Neural-network predictions (not simulated directly):

Crystal, Method, Remark, n-type Schottky barrier height [eV]
Fd-3m ZrMo2(111) on P-43m Cu3TaS4(110), ML-r2SCAN+rVV10 with HSE06 band edges, this method failed a lab check, 1.07
PtSn(10-10)/HfSe₂(0001) Schottky contact, ML-r2SCAN+rVV10 with HSE06 band edges, this method failed a lab check, 0.20
Fm-3m YH2(111) on P-3m1 Rb2PtC2(10-10), ML-r2SCAN+rVV10 with HSE06 band edges, this method failed a lab check, 0.92
"Mo(110)/AlGaN₂(110) [wurtzite (10-10)] Schottky contact, fit 3", ML-r2SCAN+rVV10 with HSE06 band edges, this method failed a lab check, 1.77
Co₂B(101)/Gd₂O₃(110) Schottky contact, ML-r2SCAN+rVV10 with HSE06 band edges, this method failed a lab check; 4f levels left out, 1.91
Ag(111)/Cu₂ZnSiTe₄(001) Schottky contact, ML-r2SCAN+rVV10 with HSE06 band edges, this method failed a lab check, 0.33
Pd(110)/hexagonal MoS₂(0001) Schottky contact, ML-r2SCAN+rVV10 with HSE06 band edges, this method failed a lab check, 0.68
CoGe₂(110)/rock-salt CrAs(100) Schottky contact, ML-r2SCAN+rVV10 with HSE06 band edges, this method failed a lab check, 0.50
Fd-3m MgCu2(111) on Pnma Cd2GeAs4(001), ML-r2SCAN+rVV10 with HSE06 band edges, this method failed a lab check, 0.57
SrSn₂As₂(0001)/BaTe₂(100) Schottky contact, ML-r2SCAN+rVV10 with HSE06 band edges, this method failed a lab check, 0.62
Ti₅Si₃(0001)/BaMoO₄(101) Schottky contact, ML-r2SCAN+rVV10 with HSE06 band edges, this method failed a lab check, 0.40
V₃Sb(111)/PbS(110) Schottky contact, ML-r2SCAN+rVV10 with HSE06 band edges, this method failed a lab check, -0.07
TiSi₂(010) (Fddd)/Si₂N₂O(110) Schottky contact, ML-r2SCAN+rVV10 with HSE06 band edges, this method failed a lab check, 3.59
"Pm-3m LiTl(110) on F-43m ZnTe(110), fit 2", ML-r2SCAN+rVV10 with HSE06 band edges, this method failed a lab check, 1.09
TiAlN₂(001) [rock salt (100)]/cubic La₂O₃(110) Schottky contact, ML-r2SCAN+rVV10 with HSE06 band edges, this method failed a lab check, 0.58
NbP(001)/Ca₃AsN(100) Schottky contact, ML-r2SCAN+rVV10 with HSE06 band edges, this method failed a lab check, 0.77
Mo₂C(010)/TaBO₄(110) Schottky contact, ML-r2SCAN+rVV10 with HSE06 band edges, this method failed a lab check, 1.21
hexagonal Co(10-10)/Bi₂OS₂(001) Schottky contact, ML-r2SCAN+rVV10 with HSE06 band edges, this method failed a lab check, -0.35
PtSi(101)/PbZrO₃(001) Schottky contact, ML-r2SCAN+rVV10 with HSE06 band edges, this method failed a lab check, 1.04
TiAl₃(001)/CaPtO₃(010) Schottky contact, ML-r2SCAN+rVV10 with HSE06 band edges, this method failed a lab check, 0.86
"Ta₂C(01-11)/ThSe₂(001) Schottky contact, fit 2", ML-r2SCAN+rVV10 with HSE06 band edges, this method failed a lab check, 0.01
PtCoO₂(0001)/BaZrO₃(100) Schottky contact, ML-r2SCAN+rVV10 with HSE06 band edges, this method failed a lab check, 1.90
"Ni₂B(211)/Zn₂SnO₄(010) [spinel (110)] Schottky contact, fit 2", ML-r2SCAN+rVV10 with HSE06 band edges, this method failed a lab check, 0.43
In(001)/BaZnO₂(10-10) Schottky contact, ML-r2SCAN+rVV10 with HSE06 band edges, this method failed a lab check, 1.12
NiSi₂(111)/CaMg₂N₂(0001) Schottky contact, ML-r2SCAN+rVV10 with HSE06 band edges, this method failed a lab check, 1.63
P63/mmc Pt2B(0001) on Ibam Ba2ZnSb2(010), ML-r2SCAN+rVV10 with HSE06 band edges, this method failed a lab check, 0.19
Fm-3m PaN(110) on F-43m GaSb(110), ML-r2SCAN+rVV10 with HSE06 band edges, this method failed a lab check, 0.56
Zr₂InN(0001)/La₂SiO₅(010) Schottky contact, ML-r2SCAN+rVV10 with HSE06 band edges, this method failed a lab check, 1.67
TiAlN₂(001) [rock salt (100)]/Ca₃SnO(100) Schottky contact, ML-r2SCAN+rVV10 with HSE06 band edges, this method failed a lab check, 0.52
Pm-3m LaB6(111) on Fd-3m Si(111), ML-r2SCAN+rVV10 with HSE06 band edges, this method failed a lab check, 0.56
"NdS(100)/LiTa₃O₈(110) Schottky contact, fit 2", ML-r2SCAN+rVV10 with HSE06 band edges, this method failed a lab check; 4f levels left out, 0.20
Re(0001)/hexagonal MoTe₂(0001) Schottky contact, ML-r2SCAN+rVV10 with HSE06 band edges, this method failed a lab check, 0.37